Estimated by a model fitted to DFT

| compound | method | remark | ideal work of separation [J m-2] |
|---|---|---|---|
| Pm-3m VTc(111) on C2/m AlNbO4(001) | surrogate r2SCAN+rVV10 | this method failed a lab check: work of separation | 1.57 |
| AlTi4N3(0001) (P6_3/mmc)/Ti2AlC(0001) (P6_3/mmc) junction | surrogate r2SCAN+rVV10 | - | 4.9 |
| BN(0001) (P6_3/mmc)/SrZnO2(100) (Pnma) junction | surrogate r2SCAN+rVV10 | - | 0.31 |
| TiTc(100) (Pm-3m)/LiZn(111) (Fd-3m) junction | surrogate r2SCAN+rVV10 | - | 2.63 |
| In(101) (I4/mmm)/CoGe2(111) (Cmce) junction | surrogate r2SCAN+rVV10 | - | 1.51 |
| F-43m NiMnSb(111) on P3121 IrGe4(0001) | surrogate r2SCAN+rVV10 | - | 2.87 |
| FeRh(110) (Pm-3m)/BaCu2S2(001) (Pnma) junction | surrogate r2SCAN+rVV10 | this method failed a lab check: work of separation | 2.54 |
| I41/amd Sn(100) on Pm-3m PaIr3(111) | surrogate r2SCAN+rVV10 | - | 2.91 |
| Pnma Pt2Ge3(201) on P63/mmc Be(10-10) | surrogate r2SCAN+rVV10 | - | 2.58 |
| LaCu2(0001) (P6/mmm)/Re(10-10) (P6_3/mmc) junction | surrogate r2SCAN+rVV10 | - | 3.64 |
| R-3m PtCoO2(01-12) on Pmn21 Ag3PS4(010) | surrogate r2SCAN+rVV10 | this method failed a lab check: work of separation | 0.87 |
| BaZrO3(110) (Pm-3m)/AgGaSe2(101) (I-42d) junction | surrogate r2SCAN+rVV10 | - | 0.8 |